# Estimates from a network trained on simulations (not first-principles results)

Calculations on CaAc3GeRuRh2 (#1) with ML-DFT-r2SCAN yield a compression modulus of 59 GPa.
Calculations on K6TaNb5O18 (#6) with ML-DFT-PBEsol yield a compression modulus of 122 GPa.
Calculations on RhPtBi4 (P4/mmm) with ML-r2SCAN+rVV10 yield a compression modulus of 98 GPa.
With ML-DFT-r2SCAN, we obtain for Na2CeAg2S4 (#12) a compression modulus of 40.3 GPa.